# Approximate values from a learned model for materials that may not exist (not calculations)

Al2ZnCu3GeIr (P4/mmm) was studied in ML-r²SCAN, where its T_vis of a 10 nm film equals 24.6 %.

Within ML-r²SCAN, SrMgHf2C (P4/mmm) is found to have a T_vis of a 10 nm film of 30.4 %.

Within ML-r²SCAN, V21Ge2Au (I4/mmm) is found to have a T_vis of a 10 nm film of 19.3 %.

Sr3In2Zn2 (C2/m) was studied in ML-r²SCAN, where its T_vis of a 10 nm film equals 39.4 %.

Ba3Sc7Al2 (R-3m) was studied in ML-r²SCAN, where its T_vis of a 10 nm film equals 30.3 %.

Sc2RuRhC (P4/mmm) was studied in ML-r²SCAN, where its T_vis of a 10 nm film equals 35.6 %.

Ag5Ga4 (P-1) was studied in ML-r²SCAN, where its T_vis of a 10 nm film equals 19.2 %.

Hf2ZrSe (Cmcm) was studied in ML-r²SCAN, where its T_vis of a 10 nm film equals 21.6 %.

Mg2Ag6SbAu8 (P4/mcc) was studied in ML-r²SCAN, where its T_vis of a 10 nm film equals 32.9 %.

MoGaGe (P3212) was studied in ML-r²SCAN, where its T_vis of a 10 nm film equals 20.5 %.

Within ML-r²SCAN, Pt3C5 (I4/mmm) is found to have a T_vis of a 10 nm film of 32.6 %.

Eu5Tl2Sb6 (Pbam) was studied in ML-r2SCAN+rVV10, where its T_vis of a 10 nm film equals 31.5 %.

ZrTi3Ni10Rh2 (C2/m) was studied in ML-r²SCAN, where its T_vis of a 10 nm film equals 13.6 %.

Within ML-r²SCAN, Hf3NiAs7 (P21/c) is found to have a T_vis of a 10 nm film of 18.8 %.

TaW4 (C2/m) was studied in ML-r²SCAN, where its T_vis of a 10 nm film equals 19.3 %.

Within ML-r²SCAN, Rh2In2Si (P4332) is found to have a T_vis of a 10 nm film of 26.2 %.

Within ML-r²SCAN, Sr2Li3Ca2Ga8Ag2Au3 (P-4m2) is found to have a T_vis of a 10 nm film of 32.8 %.

Within ML-r²SCAN, Lu2Ni12P7 (P-6) is found to have a T_vis of a 10 nm film of 33.3 %.

Within ML-r²SCAN, Ca3Mg2 (P-3m1) is found to have a T_vis of a 10 nm film of 55.2 %.

Within ML-r²SCAN, NaCa3Si8 (R-3m) is found to have a T_vis of a 10 nm film of 40.1 %.

Nb10Al6Mo6C9 (P2/m) was studied in ML-r²SCAN, where its T_vis of a 10 nm film equals 22.6 %.

Within ML-r²SCAN, Sc2Mg2NiAu2Zn (P-4m2) is found to have a T_vis of a 10 nm film of 43.7 %.

Within ML-r²SCAN, CCr2PtN (P4/mmm) is found to have a T_vis of a 10 nm film of 25.1 %.

Within ML-r2SCAN+rVV10, Ba2CdIn2Sb4 (P4/mmm) is found to have a T_vis of a 10 nm film of 24.0 %.